# Approximate values from a learned model

compound, space group, system, method, remark, result
"SiO₂/HfO₂ (amorphous, oxide dipole layer with Th/Nb = 75/25)", -, -, ML-r2SCAN meta-GGA, a learned potential made the glass; this method failed a lab check; the HfO2 is largely crystalline, ΔVT -0.29 V
gold (110) contact to 1L-ZrSe₂, -, -, ML-r²SCAN+rVV10 with HSE06 band edges, this method failed a lab check, electron Schottky barrier 0.3 eV
(010)-oriented Sc₆Re₂Hg surface, #71, -, ML-r2SCAN meta-GGA, -, surface energy γ 1.4 J/m2
La₂Fe₃RhGe₄, #2, -, ML-r2SCAN meta-GGA, -, E_f -0.5 eV/atom
"chalcopyrite magnesium germanium arsenide (001)/tetragonal tin dioxide (110), coincidence cell 3", -, -, ML-r²SCAN+rVV10, this method failed a lab check, work of interfacial separation 1.6 J/m2
VSb2Se7, C2/m, -, ML-r²SCAN+rVV10, -, predicted E_gap 0.0 eV
(010)-oriented Rh₂TaSi surface, #63, -, ML-GGA-PBEsol, -, vacuum work function 4.9 eV
bilayer NbFeS4, -, -, ML-r²SCAN+rVV10, this method failed a lab check, interlayer separation energy 0.35 J/m2
cubic Sm₂O₃, -, -, ML-r2SCAN meta-GGA, -, ε_inf 3.9
"R-3m RbSmO2(10-14) on Fd-3m MgSc2S4(110), fit 2", -, -, ML-r²SCAN+rVV10 with HSE06 band edges, 4f levels left out, ΔEv (RbSmO₂ relative to MgSc₂S₄) 0.2 eV
(22-1)-oriented Cd₃Te₂S surface, #9, -, ML-r2SCAN meta-GGA, -, surface energy γ 0.3 J/m2
HfPdAs, #189, -, ML-r2SCAN meta-GGA, -, electrical resistivity at 300 K 134 micro-ohm cm
a-Mo₀.₇₃B₀.₂₇, -, -, ML-r2SCAN meta-GGA, a learned potential made the glass, formation energy relative to the pure elements 0.0 eV/atom
MgGa2GeN4, I-42m, Sn on Ga's site, ML-HSE06 hybrid DFT, further charges may be stable, E(+/0) - E_VBM 3.4 eV
CaYFe₄P₄, #123, -, ML-r2SCAN meta-GGA, -, predicted E_gap 0.0 eV
"CaₓPb₁₋ₓSnO₃ (x = 0.5)/barium stannate interface, (001) orientation, at the in-plane lattice constant of PrScO₃", -, -, an ML model of a dielectric-dependent hybrid + spin-orbit coupling, this method failed a lab check, ΔEc (BaSnO₃ relative to Ca₀.₅Pb₀.₅SnO₃) -1.1 eV